Estimated by a model fitted to DFT

surrogate r2SCAN+rVV10 predicts that the Ca(111)/layered boron nitride-type BN(0001) interface (remark: this method failed its lab check) has a reversible work per unit area to separate the interface into two free surfaces of 0.18 J/m^2. surrogate r2SCAN+rVV10 predicts that R-3m Bi4Se3(0001) on I4/mmm Ba4As2O(001) (remark: this method failed a lab check: work of separation) has a work per unit area to separate the interface into two free surfaces of 0.57 J/m^2. surrogate r2SCAN+rVV10 gives P63/mmc Mg(10-10) on I-42d CuInS2(101) (remark: this method failed a lab check: work of separation) a work per unit area to separate the interface into two free surfaces of 1.37 J/m^2. surrogate r2SCAN+rVV10 predicts that Fm-3m Al(100) on R-3m CdCN2(01-12) (remark: this method failed a lab check: work of separation) has a work per unit area to separate the interface into two free surfaces of 0.72 J/m^2.